Estimates for ideal, clean interfaces

{"compound": "cubic RuAl(110)/cubic RbI(110) interface", "method": "estimated r²SCAN+rVV10", "remark": "this method failed a lab check: work of separation", "W_sep [J/m^2]": 0.6}
{"compound": "P6/mmm ScB2(10-11) on Fm-3m SrPo(100)", "method": "estimated r²SCAN+rVV10", "remark": "this method failed a lab check: work of separation", "W_sep [J/m^2]": 0.9}
{"compound": "hexagonal Ti(0001)/fcc Ag(110) interface", "method": "estimated r²SCAN+rVV10", "W_sep [J/m^2]": 2.9}
{"compound": "trigonal PtSe₂(0001)/hexagonal Ti₅Si₃(0001) interface", "method": "estimated r²SCAN+rVV10", "W_sep [J/m^2]": 2.2}
{"compound": "fcc Au(111)/MAX-phase Ti₂GaN(0001) interface", "method": "estimated r²SCAN+rVV10", "W_sep [J/m^2]": 4.8}
{"compound": "cubic CoAl(111)/hexagonal PbI₂(0001) interface", "method": "estimated r²SCAN+rVV10", "remark": "this method failed a lab check: work of separation", "W_sep [J/m^2]": 1.1}
{"compound": "cubic V₃Sn(110)/cubic Cs₂PtCl₆(100) interface", "method": "estimated r²SCAN+rVV10", "remark": "this method failed a lab check: work of separation", "W_sep [J/m^2]": 1.5}
{"compound": "Pa-3 ZnSe2(110) on R-3m Ca2PI(10-14)", "method": "estimated r²SCAN+rVV10", "W_sep [J/m^2]": 1}
{"compound": "Fd-3m Co3O4(110) on P21/c Pb2O3(100)", "method": "estimated r²SCAN+rVV10", "W_sep [J/m^2]": 1.3}
{"compound": "ferroelectric orthorhombic HfO₂(100)/monoclinic PbTi₃O₇(101) interface", "method": "estimated r²SCAN+rVV10", "W_sep [J/m^2]": 1.2}
{"compound": "tetragonal Cu₂ZnGeSe₄(101)/rhombohedral SrCN₂(112̄0) interface", "method": "estimated r²SCAN+rVV10", "W_sep [J/m^2]": 1.2}
{"compound": "orthorhombic Cu₃Sn(001)/tetragonal SrGa₄(103) interface", "method": "estimated r²SCAN+rVV10", "W_sep [J/m^2]": 1.5}
{"compound": "tetragonal BaWO₄(001)/orthorhombic LaAsTe(101) interface", "method": "estimated r²SCAN+rVV10", "W_sep [J/m^2]": 0.6}
{"compound": "orthorhombic InS(010)/rhombohedral RbHoSe₂(112̄0) interface", "method": "estimated r²SCAN+rVV10", "W_sep [J/m^2]": 0.7}
{"compound": "Hf(0001) on Hf-ended SrHfO3(010) (orthorhombic perovskite structure)", "method": "estimated r²SCAN+rVV10", "remark": "this method failed a lab check: a work of adhesion's change between two substrates", "W_sep [J/m^2]": 2}
{"compound": "monoclinic Pt₃Si(101̄)/tetragonal ZnGeAs₂(110) interface", "method": "estimated r²SCAN+rVV10", "remark": "this method failed a lab check: work of separation", "W_sep [J/m^2]": 1.7}
{"compound": "CsCl-type TmTl(111)/PbFCl-type BaHBr(001) interface", "method": "estimated r²SCAN+rVV10", "remark": "this method failed a lab check: work of separation", "W_sep [J/m^2]": 0.6}
{"compound": "cubic YZn(100)/tetragonal TiAl(101) interface", "method": "estimated r²SCAN+rVV10", "W_sep [J/m^2]": 2.8}
{"compound": "Ca(111)/ZnWO₄(010) (wolframite type) interface", "method": "estimated r²SCAN+rVV10", "remark": "this method failed a lab check: a work of adhesion's change between two substrates", "W_sep [J/m^2]": 1.9}
{"compound": "CuAu(101)/BaO-terminated BaZrO₃(001) (cubic perovskite type) interface", "method": "estimated r²SCAN+rVV10", "remark": "this method failed a lab check: a work of adhesion's change between two substrates", "W_sep [J/m^2]": 0.8}
{"compound": "tetragonal Ta₂Ni(110)/cubic BaZrO₃(100) interface", "method": "estimated r²SCAN+rVV10", "remark": "this method failed a lab check: work of separation", "W_sep [J/m^2]": 2.8}
{"compound": "monoclinic Pt₃Si(101̄)/hexagonal Ta₄AlC₃(0001) interface", "method": "estimated r²SCAN+rVV10", "W_sep [J/m^2]": 4.6}
{"compound": "cubic ZrMo₂(111)/trigonal IrGe₄(0001) interface", "method": "estimated r²SCAN+rVV10", "W_sep [J/m^2]": 4.3}
{"compound": "α-BiNbO₄(100)/trigonal MgBe₂N₂(0001) interface", "method": "estimated r²SCAN+rVV10", "W_sep [J/m^2]": 1.1}
{"compound": "P-6m2 ZrTe(10-10) on P4/nmm WO3(001)", "method": "estimated r²SCAN+rVV10", "remark": "this method failed a lab check: work of separation", "W_sep [J/m^2]": 0.7}
{"compound": "hexagonal Hf₅Al₃N(101̄0)/tetragonal PbTiO₃(100) interface", "method": "estimated r²SCAN+rVV10", "remark": "this method failed a lab check: work of separation", "W_sep [J/m^2]": 2.1}
{"compound": "WC-type ZrTe(112̄0)/fcc Cu(100) interface", "method": "estimated r²SCAN+rVV10", "W_sep [J/m^2]": 2.1}
{"compound": "hexagonal AlB₂(101̄2)/tetragonal BaSe₃(100) interface", "method": "estimated r²SCAN+rVV10", "remark": "this method failed a lab check: work of separation", "W_sep [J/m^2]": 1.6}
{"compound": "R-3m CdCN2(01-12) on I4/mmm BaO2(001)", "method": "estimated r²SCAN+rVV10", "W_sep [J/m^2]": 0.5}
{"compound": "B2 TiRe(100)/rhombohedral Ti₂O₃(112̄0) interface", "method": "estimated r²SCAN+rVV10", "W_sep [J/m^2]": 3.1}
{"compound": "CsCl-type YbIn(100)/hexagonal Zr₅Al₃C(101̄0) interface", "method": "estimated r²SCAN+rVV10", "W_sep [J/m^2]": 2.5}
{"compound": "tetragonal YSi₂(001)/monoclinic TiO(201̄) interface", "method": "estimated r²SCAN+rVV10", "W_sep [J/m^2]": 2.3}